Surrogate-model predictions

Calculations on Pbcn FeAl3Si2 (100) on an I-42d AgAlSe2 (101) substrate with estimated r2SCAN+rVV10 (remark: this method failed a lab check: work of separation) yield a W_sep of 1.13 J/m2.

With estimated r2SCAN+rVV10, we obtain for Fm-3m NiO (100) on a R-3m B6P (10-11) substrate a W_sep of 1.39 J/m2.

Calculations on Pnma CuSbS2 (100) on a C2/m AlNbO4 (20-1) substrate with estimated r2SCAN+rVV10 yield a W_sep of 0.48 J/m2.

With estimated r2SCAN+rVV10, we obtain for Fm-3m Ni (100) on a P-62m SrP (10-10) substrate (remark: this method failed a lab check: work of separation) a W_sep of 2.69 J/m2.

With estimated r2SCAN+rVV10, we obtain for P4_2/mnm IrO2 (101) on an I4/mcm Zr2Ni (110) substrate a W_sep of 6.38 J/m2.

Calculations on Fm-3m CsF (100) on a P-4m2 Ga2AsP (100) [zincblende (110)] substrate with estimated r2SCAN+rVV10 yield a W_sep of 0.23 J/m2.

With estimated r2SCAN+rVV10, we obtain for Re(0001) on RuB2(210) (ruthenium diboride structure) (remark: this method has passed no lab check, and failed one on pairs that react) a W_sep of 4.36 J/m2.

With estimated r2SCAN+rVV10, we obtain for P6_3/mmc La (0001) on a P-6m2 TaN (10-10) substrate a W_sep of 2.71 J/m2.